Surrogate-model predictions (not first-principles results):

* rhombohedral GeRuAs8F24(11-20) surface (R3m): ML-r²SCAN+rVV10 valence band maximum below the vacuum level 6.00 eV
* InPa3O8 (R-3m), (0001) surface: ML-r²SCAN+rVV10 valence band maximum below the vacuum level 5.48 eV